Q: What does ML-r2SCAN+rVV10 with HSE06 band edges give for cubic K (110)/orthorhombic Ba₃P₄ (010) (remark: this method failed a lab check)?
A: The electron barrier is 0.11 eV.

Task: estimate the ML-r2SCAN+rVV10 with HSE06 band edges result for cubic NdCd (100)/monoclinic ZrO₂ (11-1) (remark: this method failed a lab check; 4f levels left out).
Answer: electron barrier 0.63 eV

Q: What does ML-r2SCAN+rVV10 with HSE06 band edges give for P6/mmm TaB2(10-12) on P213 RuGe(100) (remark: this method failed a lab check)?
A: The electron barrier is 0.31 eV.

Task: estimate the ML-r2SCAN+rVV10 with HSE06 band edges result for tetragonal HfSiS (001)/cubic SrZrO₃ (100) (remark: this method failed a lab check).
Answer: electron barrier 3.31 eV

Q: What does ML-r2SCAN+rVV10 with HSE06 band edges give for cubic Y₂C₃ (110)/hexagonal GaN (0001)A (remark: this method failed a lab check)?
A: The electron barrier is 0.85 eV.

Task: estimate the ML-r2SCAN+rVV10 with HSE06 band edges result for cubic Pd₃Sn (110)/trigonal Li₂ZrF₆ (10-10) (remark: this method failed a lab check).
Answer: electron barrier 2.51 eV

Q: What does ML-r2SCAN+rVV10 with HSE06 band edges give for Fm-3m Al(100) on F-43m TiCoSb(110) (remark: this method failed a lab check)?
A: The electron barrier is 0.44 eV.

Q: What does ML-r2SCAN+rVV10 with HSE06 band edges give for hexagonal ZrB₂ (11-20)/cubic GaP (100) (remark: this method failed a lab check)?
A: The electron barrier is 1.35 eV.

Q: What does ML-r2SCAN+rVV10 with HSE06 band edges give for hexagonal Ti₂AlN (0001)/cubic FeSi (100) (remark: this method failed a lab check)?
A: The electron barrier is 0.79 eV.

Q: What does ML-r2SCAN+rVV10 with HSE06 band edges give for cubic RuAl (100)/cubic MgTe₂ (100) (remark: this method failed a lab check)?
A: The electron barrier is 0.96 eV.

Task: estimate the ML-r2SCAN+rVV10 with HSE06 band edges result for P-62m TaN(11-20) on Pnnm RuAs2(101) (remark: this method failed a lab check).
Answer: electron barrier 0.33 eV

Task: estimate the ML-r2SCAN+rVV10 with HSE06 band edges result for Fm-3m Ca(111) on P21/m HfSe3(001) (remark: this method failed a lab check).
Answer: electron barrier -0.03 eV

Task: estimate the ML-r2SCAN+rVV10 with HSE06 band edges result for cubic LaTe (100)/trigonal La₂O₂Se (01-11) (remark: this method failed a lab check).
Answer: electron barrier 0.56 eV

Q: What does ML-r2SCAN+rVV10 with HSE06 band edges give for cubic FeCo (110)/cubic KHgF₃ (100) (remark: this method failed a lab check)?
A: The electron barrier is 0.12 eV.

Task: estimate the ML-r2SCAN+rVV10 with HSE06 band edges result for tetragonal HfH₂ (101)/orthorhombic Ba₂PdF₆ (100) (remark: this method failed a lab check).
Answer: electron barrier 1.12 eV

Q: What does ML-r2SCAN+rVV10 with HSE06 band edges give for P-6m2 TaN(11-20) on Fm-3m AgBr(111) (remark: this method failed a lab check)?
A: The electron barrier is 0.26 eV.

Task: estimate the ML-r2SCAN+rVV10 with HSE06 band edges result for monoclinic TaTe₂ (20-1)/tetragonal ZrO₂ (101), fit 2 (remark: this method failed a lab check).
Answer: electron barrier 2.75 eV

Task: estimate the ML-r2SCAN+rVV10 with HSE06 band edges result for rhombohedral PtCoO₂ (0001)/cubic Li₂S (111) (remark: this method failed a lab check).
Answer: electron barrier 0.91 eV

Task: estimate the ML-r2SCAN+rVV10 with HSE06 band edges result for hexagonal NbN (10-12)/cubic CdSe (110) (remark: this method failed a lab check).
Answer: electron barrier -0.24 eV

Q: What does ML-r2SCAN+rVV10 with HSE06 band edges give for hexagonal MoP (10-10)/cubic ZnSe (110) (remark: this method failed a lab check)?
A: The electron barrier is 0.90 eV.

Q: What does ML-r2SCAN+rVV10 with HSE06 band edges give for R-3m PdCoO2(01-12) on P-3m1 BaMg2P2(0001) (remark: this method failed a lab check)?
A: The electron barrier is 0.89 eV.

Q: What does ML-r2SCAN+rVV10 with HSE06 band edges give for Pm-3n V3Sn(110) on Fm-3m CrN(100) (remark: this method failed a lab check)?
A: The electron barrier is 0.40 eV.

Q: What does ML-r2SCAN+rVV10 with HSE06 band edges give for Fm-3m Au(110) on I41/amd YPO4(110) (remark: this method failed a lab check)?
A: The electron barrier is 3.82 eV.

Q: What does ML-r2SCAN+rVV10 with HSE06 band edges give for hexagonal Ti (0001)/tetragonal BaTiO₃ (100) (remark: this method failed a lab check)?
A: The electron barrier is 0.08 eV.

Task: estimate the ML-r2SCAN+rVV10 with HSE06 band edges result for cubic SrTl (110)/cubic CdTe (110) (remark: this method failed a lab check).
Answer: electron barrier 0.15 eV

Q: What does ML-r2SCAN+rVV10 with HSE06 band edges give for tetragonal In (101)/tetragonal Cu₂CdGeSe₄ (103) (remark: this method failed a lab check)?
A: The electron barrier is 0.12 eV.

Q: What does ML-r2SCAN+rVV10 with HSE06 band edges give for cubic Ca (111)/cubic CuI (111)A, fit 3 (remark: this method failed a lab check)?
A: The electron barrier is 0.92 eV.

Q: What does ML-r2SCAN+rVV10 with HSE06 band edges give for Pm-3n V3Sb(100) on P3221 SiO2(01-11) (remark: this method failed a lab check)?
A: The electron barrier is 2.80 eV.

Task: estimate the ML-r2SCAN+rVV10 with HSE06 band edges result for P-6m2 TaN(10-10) on P-31m CaSb2O6(10-12) (remark: this method failed a lab check).
Answer: electron barrier 1.18 eV

Q: What does ML-r2SCAN+rVV10 with HSE06 band edges give for rhombohedral Pt₂Te₃ (0001)/rhombohedral RbSmS₂ (10-14), fit 2 (remark: this method failed a lab check; 4f levels left out)?
A: The electron barrier is 2.03 eV.

Task: estimate the ML-r2SCAN+rVV10 with HSE06 band edges result for rhombohedral PdCoO₂ (0001)/tetragonal Cu₂HgSiTe₄ (110), fit 3 (remark: this method failed a lab check).
Answer: electron barrier 0.38 eV

Q: What does ML-r2SCAN+rVV10 with HSE06 band edges give for cubic YB₁₂ (111)/rhombohedral BaSnF₆ (11-20), fit 3 (remark: this method failed a lab check)?
A: The electron barrier is 1.12 eV.